Surrogate-model predictions for known or invented materials (not simulated directly).

Calculations on rhombohedral Ti2Co3Ge2 in R3m, rhombohedral with ML-r²SCAN yield a transport spin polarization P_t of 100 %.

Calculations on triclinic Mn43Co4Sn6Pd7Ru7 in P1, triclinic with ML-r²SCAN yield a transport spin polarization P_t of 14 %.

With ML-r²SCAN, we obtain for orthorhombic Ti6Fe5 in Immm, orthorhombic a transport spin polarization P_t of 8 %.

Calculations on monoclinic CuSeF in P2/m, monoclinic with ML-r²SCAN yield a transport spin polarization P_t of -1 %.

With ML-r2SCAN+rVV10, we obtain for monoclinic ZrVSe4 in Cm, monoclinic a transport spin polarization P_t of 20 %.

With ML-r2SCAN+rVV10, we obtain for tetragonal La4Cu6Te3P4 in P-42m, tetragonal a transport spin polarization P_t of 12 %.

Calculations on orthorhombic Ti3NiIr2Zn2Ga in Amm2, orthorhombic with ML-r²SCAN yield a transport spin polarization P_t of 3 %.

With ML-r²SCAN, we obtain for tetragonal Sc2AlIr5B2 in P4/mbm, tetragonal a transport spin polarization P_t of 16 %.

With ML-r2SCAN+U, we obtain for CaVO3 in R-3c a transport spin polarization P_t of 100 %.

With ML-r²SCAN, we obtain for tetragonal Al2V4Zn5 in P4/nbm, tetragonal a transport spin polarization P_t of -3 %.

With ML-r²SCAN, we obtain for trigonal MnPt3Ag2 in P-3m1, trigonal a transport spin polarization P_t of 24 %.

With ML-r²SCAN, we obtain for Mn5GaPt2 in Pbam a transport spin polarization P_t of 15 %.

Calculations on monoclinic Ta2Ce3W6 in C2/m, monoclinic with ML-r²SCAN yield a transport spin polarization P_t of -14 %.

With ML-r²SCAN, we obtain for orthorhombic Ir6Mn5Co in Immm, orthorhombic a transport spin polarization P_t of 15 %.

Calculations on hexagonal GdPdZn in P-62m, hexagonal with ML-r²SCAN yield a transport spin polarization P_t of 2 %.

With ML-r²SCAN, we obtain for orthorhombic Ni13Ag3 in Amm2, orthorhombic a transport spin polarization P_t of 60 %.

Calculations on orthorhombic Nb2Co5Ni3Ge5 in Pnma, orthorhombic with ML-r²SCAN yield a transport spin polarization P_t of 20 %.

With ML-r²SCAN, we obtain for Ca5IrGe2 in Pbam a transport spin polarization P_t of -2 %.

Calculations on monoclinic NiTi2S4 in C2/m, monoclinic with ML-r²SCAN yield a transport spin polarization P_t of -15 %.

With ML-r²SCAN, we obtain for monoclinic Ba2Zn7Ir6Au3 in P21/c, monoclinic a transport spin polarization P_t of 14 %.

Calculations on tetragonal Sc3Ir4Ag in P4/mmm, tetragonal with ML-r²SCAN yield a transport spin polarization P_t of 9 %.

Calculations on orthorhombic Ti6Al5Co in Immm, orthorhombic with ML-r²SCAN yield a transport spin polarization P_t of 3 %.

With ML-r²SCAN, we obtain for tetragonal MnRu3Si8 in P4/mmm, tetragonal a transport spin polarization P_t of -8 %.

With ML-r²SCAN, we obtain for rhombohedral Er2CuAl3 in R-3m, rhombohedral (remark: 4f moments left out) a transport spin polarization P_t of -1 %.